| Crystal | Symmetry | Theory | Highest plasma frequency [eV] |
|---|---|---|---|
| Pd4Ir3 | I4/mmm | ML-r2SCAN | 6.74 |
| Ge1 Sc4 Se2 Si1 | P2/m, monoclinic | ML-r2SCAN | 2.55 |
| InSbSe2 | R3m | ML-r2SCAN+rVV10 | 0.72 |
| H1 Ru1 | P63/mmc, hexagonal | ML-r2SCAN | 8.05 |
| H22 N6 Te8 V26 | P-1, triclinic | ML-r2SCAN+rVV10 | 1.35 |
| Al3 Mg18 Ti13 W2 | P4/mmm, tetragonal | ML-r2SCAN | 2.55 |
| Ni2 P1 | Pnma, orthorhombic | ML-r2SCAN | 4.34 |
| Ba6Sc | R-3m | ML-r2SCAN | 1.62 |
| Ir3 Ru1 Y2 | P63/mmc, hexagonal | ML-r2SCAN | 3.67 |
| Cs1 La2 Na1 Sb8 Th5 | P3m1, trigonal | ML-r2SCAN+rVV10 | 2.61 |
| Fe1 Os3 | P2/m, monoclinic | ML-r2SCAN | 5.70 |
| Au2 Ca3 Sn2 | C2/m, monoclinic | ML-r2SCAN | 4.76 |
| Ca2NiZn2 | C2/m | ML-r2SCAN | 4.25 |
| Co1 Pb3 Sc8 | P63mc, hexagonal | ML-r2SCAN | 1.39 |
| Ba1 La4 S6 | Cmcm, orthorhombic | ML-r2SCAN | 2.97 |
| Sr2Pd3ZnAs4 | P31m | ML-r2SCAN | 4.24 |
| Si2 Ta3 V2 | R-3m, rhombohedral | ML-r2SCAN | 3.37 |
| Au2 Ga9 La3 | Immm, orthorhombic | ML-r2SCAN | 4.02 |
| Mg1 Pt3 Si4 Sr2 | P-4m2, tetragonal | ML-r2SCAN | 5.42 |
| Pd13Zn3 | Amm2 | ML-r2SCAN | 4.45 |
| Ca2 Co1 Sn5 | P4/mnc, tetragonal | ML-r2SCAN | 3.68 |
| Ag7 Ru5 Y1 | Cmc21, orthorhombic | ML-r2SCAN | 3.64 |
| Zr3Pd2Si4 | C2/m | ML-r2SCAN | 3.02 |
| Hf1 Ni8 Sc3 | R3m, rhombohedral | ML-r2SCAN | 2.95 |
| Pt1 Tb1 Zn1 | P-1, triclinic | ML-r2SCAN | 4.36 |
| La1 Y4 | I4/m, tetragonal | ML-r2SCAN | 2.90 |
| Al1 La1 Ni1 Zn1 | R3m, rhombohedral | ML-r2SCAN | 4.45 |
| Ba7Nb4Bi2B30C | I4/mmm | ML-r2SCAN | 3.08 |
| P1 Si3 Sn5 | P63/mcm, hexagonal | ML-r2SCAN | 4.91 |
| Cu5 Pt1 Sc1 | P212121, orthorhombic | ML-r2SCAN | 3.92 |
| Ag1 Co3 Li12 | P4/mmm, tetragonal | ML-r2SCAN | 3.11 |
| Al4HfPt5 | P4/mmm | ML-r2SCAN | 6.91 |